Sc2Ag2In3 in P42/nnm by ML-DFT-r2SCAN → shear modulus 36.0 GPa
K4Rb2Ni3W3S12 in Fddd by ML-r²SCAN+rVV10 → bulk modulus 22.7 GPa
ordered Sr0.5Ca0.5Ge in Pmc21, no. 26 by ML-r²SCAN, quasi-harmonic to first order → mean linear thermal expansion at 300 K by r2SCAN 15.4 10⁻⁶/K
ordered Ga0.5Al0.5Sb in P-4m2, no. 115, Mg_Ga by ML-r²SCAN+rVV10 with HSE06 band edges (remark: further charges may be stable) → transition level above valence band (0/-1) 0.01 eV
a-Se0.49Sb0.27Te0.24 by ML-r²SCAN+rVV10 (remark: a learned potential made the glass) → formation energy -0.07 eV/atom
Ba1 Ga4 Mg1 in P6/mmm, no. 191 by ML-DFT-r2SCAN → shear modulus 23.6 GPa
Al1 Cs1 I3 in P21/c, no. 14, (10-2) surface by ML-r²SCAN+rVV10 → surface energy 0.15 J/m²
C10H20CuN2O4 in P1 by ML-r²SCAN+rVV10 → bulk modulus 14.9 GPa
Ge4 O9 Ra1 in P321, no. 150 by ML-r²SCAN+rVV10 → bulk modulus 106 GPa
amorphous SiO2/HfO2 stack with an oxide layer whose cations are 75% tungsten and 25% magnesium by ML-DFT-r2SCAN (remark: a learned potential made the glass; this method failed a lab check; the HfO2 is largely crystalline) → threshold shift -0.194 V
As1 Mn2 Pd4 in P-4m2, no. 115 by ML-DFT-r2SCAN → bulk modulus 140 GPa
Cu1 Po3 Te10 in C2/c, no. 15 by ML-r²SCAN+rVV10 → bulk modulus 33.2 GPa